Formula & Symmetry & Functional & CBM effective mass [m0] \\
\hline
Sr(NH3)2I2 & C2/m & ML-r2SCAN+rVV10 & 0.36 \\
BaAsSe2 & C2 & ML-r2SCAN & 0.53 \\
CdZn3I6 & P21/m & ML-r2SCAN+rVV10 & 0.55 \\
Cr$_{2}$NdO$_{4}$I & P4/mmm, tetragonal & ML-r2SCAN & 1.76 \\
NiTl$_{3}$K$_{3}$F$_{8}$ & R-3m, rhombohedral & ML-r2SCAN+U & 0.78 \\
C$_{8}$H$_{8}$Cd$_{2}$N$_{16}$ & P2$_{1}$/c, monoclinic & ML-r2SCAN+rVV10 & 6.0 \\
C$_{8}$H$_{18}$BrNO$_{2}$SZn & P-1, triclinic & ML-r2SCAN+rVV10 & 2.41 \\
Zn$_{3}$Li$_{6}$Si$_{3}$Te$_{4}$Se$_{8}$ & Amm2, orthorhombic & ML-r2SCAN & 0.53 \\